Estimates for ideal, clean interfaces

Formula & Functional & Remark & Result \\
\hline
cubic Sr$_{3}$SnO(110)/rhombohedral RbHoSe$_{2}$(10$\bar{1}$4) stack & surrogate r²SCAN+rVV10 & this method failed a lab check: work of separation & work of separation per unit area 0.75 J/m² \\
hexagonal YCuO$_{2}$(10$\bar{1}$0)/monoclinic ZnWO$_{4}$(010) stack & surrogate r²SCAN+rVV10 & - & work of separation per unit area 0.82 J/m² \\
TiO$_{2}$(101) [I4$_{1}$/amd]/monoclinic YTaO$_{4}$(001) stack & surrogate r²SCAN+rVV10 & - & work of separation per unit area 1.29 J/m² \\
tetragonal RbAlF$_{4}$(100)/hexagonal Ba$_{4}$Ta$_{2}$O$_{9}$(0001) stack & surrogate r²SCAN+rVV10 & - & work of separation per unit area 0.62 J/m² \\
Ir(001)/MnP-type NiSi(111) & surrogate r²SCAN+rVV10 & this method has passed no lab check, and failed one on pairs that react & interface separation energy 4.89 J/m² \\
P63/mcm Zr5Si3(10-10) on P-4m2 AlInP2(100) [zincblende (110)] & surrogate r²SCAN+rVV10 & this method failed a lab check: work of separation & work of separation per unit area 2.57 J/m² \\
P4/mmm TiAlN2(110) [rock salt (100)] on I4/mmm Ca4Bi2O(001) & surrogate r²SCAN+rVV10 & this method failed a lab check: work of separation & work of separation per unit area 0.65 J/m² \\
tetragonal Nb$_{5}$Se$_{4}$(110)/hexagonal Be(10$\bar{1}$1) stack & surrogate r²SCAN+rVV10 & - & work of separation per unit area 1.37 J/m² \\
orthorhombic Hf$_{3}$AlN(001)/cubic DyH$_{2}$(111) stack & surrogate r²SCAN+rVV10 & - & work of separation per unit area 1.84 J/m² \\
Au(001)/ZrO$_{2}$(001) (tetragonal zirconia type) & surrogate r²SCAN+rVV10 & this method failed a lab check: a work of adhesion's change between two substrates & interface separation energy 0.64 J/m² \\
C49 ZrSi$_{2}$(010)/fcc Ag(111) stack & surrogate r²SCAN+rVV10 & - & work of separation per unit area 2.38 J/m² \\
cubic TiC(100)/tetragonal V$_{5}$Si$_{3}$(110) stack & surrogate r²SCAN+rVV10 & - & work of separation per unit area 3.51 J/m² \\